None of the values below was calculated or measured; each is a machine-learned estimate of what the named method would yield. Some random noise has been added.

The entry for Sb on the Si sublattice in the first coordination shell of a single Cr atom replacing Ge in SiGe (remark: all defects neutral) records the ML-estimated HSE06 binding energy as 2.0 eV.
Next is Zr substituting for Ge with the P-on-Si substitution as its nearest neighbour in SiGe, where ML-estimated HSE06 puts the defect binding energy (pair and separate parts all uncharged, positive means bound) at 1.56 eV.
The defect-pair binding energy that ML-estimated HSE06 assigns to a complex of one La atom in place of a host Ge atom and interstitial Li at nearest-neighbour separation in Ge (Fd-3m) (remark: all defects neutral) is about 1.9 eV.
If you need the incremental interstitial binding energy for a cluster of four Ga substituted next to a vacancy in germanium after capturing an extra Fe atom between lattice sites (remark: all defects neutral), ML-estimated HSE06 gives 2.2 eV.
For a single Cu interstitial bound to the Sn3V cluster in germanium, we find the ML-estimated HSE06 capture energy (drop in energy on adding one neutral interstitial to the neutral cluster) to be about 1.9 eV.
For the interstitial trapping energy (energy before capture minus energy after, neutral charge states throughout) of the complex formed when a single Zn interstitial joins the vacancy-centred Be2V cluster in Si (Fd-3m), ML-estimated HSE06 yields 3.71 eV.
Modelling a single Cu atom replacing Si next to the Sc-on-Si substitution in SiGe, ordered as zinc blende (the real alloy is random) with ML-estimated HSE06, one finds that the binding energy (separated minus paired, all defects neutral) is about 0.5 eV.
Modelling substitutional As on the Ge site paired with the Al interstitial at nearest-neighbour distance in Ge (Fd-3m) with ML-estimated HSE06, one finds that the binding energy (cost of moving the two defects far apart, all species neutral) is about 0.38 eV.
Entry for the Zn interstitial trapped by a vacant site bordered by three B in substitutional positions in Ge (Fd-3m) (remark: all defects neutral): ML-estimated HSE06 stepwise interstitial binding energy = about 4.1 eV.
The ML-estimated HSE06 data give the binding energy (energy released when two neutral defects form a neutral pair) for interstitial Cu immediately neighbouring Ba occupying one Si site in SiGe (F-43m) as 2.6 eV.
The ML-estimated HSE06 prediction for the binding energy of the V_Ge defect adjacent to Ca on the Ge sublattice in SiGe (F-43m) (remark: all defects neutral) is about 2.9 eV.
For one Li atom in an interstitial position immediately neighbouring an interstitial vanadium atom in SiGe (F-43m), ML-estimated HSE06 gives the defect binding energy (pair and separate parts all uncharged, positive means bound) as 0.80 eV.
The ML-estimated HSE06 functional places the neutral-interstitial binding energy for silicon containing an interstitial Ni atom attached to the In4V cluster at 1.1 eV.
